Output of a DFT surrogate for materials that may not exist.

We ran ML-r²SCAN on a (11-21)-oriented Mg3PtO6 surface in P3m1 and found that its electron work function is 6.02 eV. We ran ML-r²SCAN on the (10-14) surface of Hf2Zr7TlC8Sb in R3m and found that its electron work function is 3.56 eV. When a (103)-oriented Mn2Zn2Pd3Ru surface in Pmmm is calculated with ML-r²SCAN, the electron work function is 4.49 eV. When a (10-14)-oriented BaMgPdAu surface in R3m is calculated with ML-r²SCAN, the electron work function is 2.90 eV.